Surrogate-model predictions

## YMg(100) grown on HfRu(111)
surrogate r2SCAN+rVV10 results
work of interfacial separation: 4.01 J m⁻²

## TiSe2(0001) grown on LaZn5(0001)
surrogate r2SCAN+rVV10 results
work of interfacial separation: 1.21 J m⁻²